- Rb2Na3Tl11H6Br12 (Cm, monoclinic), absolute temperature 300 K: ML-r2SCAN+rVV10 four phonon percent of heat carrying phonons scattering 20
- PbNiTeO6 (C2, monoclinic), absolute temperature 300 K: ML-r2SCAN four phonon percent of heat carrying phonons scattering 4.2
- ordered Ga0.2Al0.8As (Imm2, orthorhombic), absolute temperature 300 K: ML-r2SCAN+rVV10 four phonon percent of heat carrying phonons scattering 10
- Mg4P6SN12 (P31, trigonal), absolute temperature 300 K: ML-r2SCAN four phonon percent of heat carrying phonons scattering 2.6
- CuTaS2 (R3m, rhombohedral), absolute temperature 300 K: ML-r2SCAN four phonon percent of heat carrying phonons scattering 19
- Sr2BiAlO6 (Fm-3m), at 300 K: ML-r2SCAN four phonon percent of heat carrying phonons scattering 24
- CaNiSb2O7 (P3221, trigonal), absolute temperature 300 K: ML-r2SCAN+U four phonon percent of heat carrying phonons scattering 6
- Y2O2(TeO3) (P21/c, monoclinic), absolute temperature 300 K: ML-r2SCAN four phonon percent of heat carrying phonons scattering 7
- CaBiO(PO4) (P-1, triclinic), absolute temperature 300 K: ML-r2SCAN four phonon percent of heat carrying phonons scattering 10
- Mg6Se5Te (C2/m, monoclinic), absolute temperature 300 K: ML-r2SCAN four phonon percent of heat carrying phonons scattering 11
- Cr(AsO4)F (C2/c, monoclinic), absolute temperature 300 K: ML-r2SCAN+U four phonon percent of heat carrying phonons scattering 13
- RhAsSe (R-3), at 300 K: ML-r2SCAN+rVV10 four phonon percent of heat carrying phonons scattering 2.4
- Hf3Sc6Zn4In2GeO24 (C2, monoclinic), absolute temperature 300 K: ML-r2SCAN+U four phonon percent of heat carrying phonons scattering 5.2
- Cd4Ga2Ag2SnSe2S8 (P1, triclinic), absolute temperature 300 K: ML-r2SCAN four phonon percent of heat carrying phonons scattering 25
- ordered Ba0.8Ca0.2S (R-3m, rhombohedral), absolute temperature 300 K: ML-r2SCAN+rVV10 four phonon percent of heat carrying phonons scattering 6
- GaZrMoO6 (P42nm), at 300 K: ML-r2SCAN+U four phonon percent of heat carrying phonons scattering 10
- Hg2Ni3O8 (Cmce), at 300 K: ML-r2SCAN+U four phonon percent of heat carrying phonons scattering 8
- BeHfSb2 (I-42d, tetragonal), absolute temperature 300 K: ML-r2SCAN+rVV10 four phonon percent of heat carrying phonons scattering 9
- MnPdSiO6 (P-31c, trigonal), absolute temperature 300 K: ML-r2SCAN+U four phonon percent of heat carrying phonons scattering 2.2
- BeP2 (Pna21, orthorhombic), absolute temperature 300 K: ML-r2SCAN four phonon percent of heat carrying phonons scattering 3.6
- YSnMnS3 (Pnma), at 300 K: ML-r2SCAN+rVV10 four phonon percent of heat carrying phonons scattering 16
- AgYCr4S8 (F-43m), at 300 K: ML-r2SCAN four phonon percent of heat carrying phonons scattering 7
- Ca4SeS3 (P2/c), at 300 K: ML-r2SCAN+rVV10 four phonon percent of heat carrying phonons scattering 7
- Ca5Se4O (Immm, orthorhombic), absolute temperature 300 K: ML-r2SCAN+rVV10 four phonon percent of heat carrying phonons scattering 11